Properties predicted by machine learning for real and hypothetical materials (not calculations)

Ti₄MnCu₂O₁₀ [P1̄, triclinic] | ML-r2SCAN+U (remark: without LO-TO splitting) | highest phonon wavenumber at q = 0 (without LO–TO splitting) 736 cm^-1